A machine-learned model estimated all of the following values to approximate the stated functional; they are not calculations or measurements. Some random noise has been added.

Using estimated r2SCAN, we find that the relaxed work of separation (impurity left on the energetically preferred surface) for an interface holding 6.0 atoms of oxygen per square nanometre between Nb(110) and anti-CdI2-structured Ta2C(0001) (remark: not checked against measurements) is about 3.3 J/m2.
The estimated r2SCAN result for the best-site segregation energy (interface minus semiconductor interior) of an extra chlorine atom between lattice sites placed at the HfH2-on-Si(001) interface (remark: an idealized interface) is -2.4 eV.
Note that the estimated r2SCAN+rVV10 relaxed work of adhesion for CoAl(110)/TiO2(101) (rutile type) with titanium at 4.0 atoms per nm² between film and substrate (remark: this method failed a lab check: a work of adhesion's change between two substrates) is 2.1 J/m2.
[estimated HSE06] The pair binding energy (energy released on pairing) for neutral pair from neutral constituents for the complex formed by an interstitial Ni atom and Cu on a lattice site in Si is about 1.5 eV.
As for FeSi-structured CoSi(001) coated with Ga(010), with 9.4 nitrogen atoms per square nanometre at the boundary (remark: this method has passed no lab check, and failed one on pairs that react), the work of separation with estimated r2SCAN+rVV10 comes out at about 1.6 J/m2.
For a system consisting of a single hydrogen interstitial in the interfacial region of Y (hcp)/SiGe(001) (remark: an idealized interface), the estimated r2SCAN interfacial segregation energy is about -1.76 eV.
When interstitial Ti next to interstitial S (Tiᵢ–Sᵢ) in diamond cubic silicon is treated with estimated HSE06, the binding energy (positive if they attract) (between neutral defects) is about 0.9 eV.
